Compound	Symmetry	System	Method	Remark	Result
melt-quenched amorphous SnO₂-In₂O₃-SiO₂ (molar ratio 72.6:19:8.3)	-	-	ML-r²SCAN+rVV10	a learned potential made the glass	Young's modulus 117 GPa
monoclinic Si₂₄O₄₇	P2	point defect N_Si	ML-r²SCAN+rVV10 with HSE06 band edges	further charges may be stable	(0/−1) charge transition level above the VBM 2.84 eV
MnPdO4	Cmmm	-	ML-r²SCANh	-	predicted E_gap 0.79 eV
Ti₅Sn₃/diamond(100)	-	-	ML-r²SCAN with HSE06 band edges	this method failed a lab check	n-SBH 3.78 eV
interface between ErAlO₃ and GaN	-	-	ML-r²SCAN with hybrid band edges	a learned potential made the glass; this method failed a lab check; 4f levels left out	Ec(insulator) - Ec(semiconductor) 1.92 eV
face-centered cubic Au	-	Y at infinite dilution	ML-r²SCAN	-	solution energy E_sol (elemental solute reference) -2.72 eV
MnNi2SnSb4	P-3m1	-	ML-r²SCAN	-	resistivity ρ at 300 K 24.4 μΩ·cm
melt-quenched amorphous Te₅₉Ge₂₄Sn₁₇	-	-	ML-r²SCAN+rVV10	a learned potential made the glass	mass density 5.72 g/cm³
Y4Pt3N	Pm	(21-1) surface	ML-r²SCAN	-	surface formation energy 1.21 J m⁻²
interface between Ti₀.₆Y₀.₄O₁.₈ and single-layer MoS₂	-	-	ML-r²SCAN with hybrid band edges	a learned potential made the glass; this method failed a lab check	Ec(insulator) - Ec(semiconductor) 1.61 eV
monoclinic Hf₂TiAl₆Te₁₅	C2/m	-	ML-r²SCAN+rVV10	-	shear modulus G 14.4 GPa
cubic FeBiTe	F-43m	-	ML-r²SCAN	-	incompressibility 53 GPa
interface between Hf₀.₆Zr₀.₄O₂ and GaN	-	-	ML-r²SCAN with hybrid band edges	a learned potential made the glass; this method failed a lab check	Ec(insulator) - Ec(semiconductor) 1.61 eV
amorphous Sr50Bi28Zr22 oxide	-	-	ML-r²SCAN with HSE06's shift	a learned potential made the glass; this method failed a lab check	predicted Tauc optical gap 3.57 eV
cubic Li₂Te	Fm-3m	-	ML-r²SCAN	-	electronic dielectric constant 4.56
HfO₂ with a Re₃Os overlayer	-	-	ML-r²SCAN	a learned potential made the glass	work per unit area to separate the interface without relaxation 2.58 J m⁻²
Ru/ZnS(110)	-	-	ML-r²SCAN	-	interfacial energy γ 1.87 J m⁻²
hexagonal ZnCl₂	P6₃mc	-	ML-HSE	-	predicted E_gap 5.51 eV
Lu3Ni2Ga9	Immm	-	ML-r²SCAN	-	incompressibility 101 GPa
P-421m BaSe3(101) on F-43m TiNiSn(100), fit 2	-	-	ML-r²SCAN+rVV10	this method failed a lab check	work of interfacial separation 2.17 J m⁻²
CuInS₂(101) (I-42d) on top of CaZrO₃(100) (Pnma)	-	-	ML-r²SCAN+rVV10	this method failed a lab check	work of interfacial separation 0.99 J m⁻²
triclinic Sc₂S₃	P-1	point defect Ni_Sc, growth conditions giving the lowest defect formation energy	ML-r²SCAN with HSE06 band edges	further charges may be stable	defect formation energy at mid-gap 1.02 eV
CaPdTeO6	P-31c	-	ML-HSE	-	electronic dielectric constant 4.28
Cmcm FeAl6(100) on Fm-3m K2O(110)	-	-	ML-r²SCAN+rVV10 with HSE06 band edges	this method failed a lab check	n-SBH 0.35 eV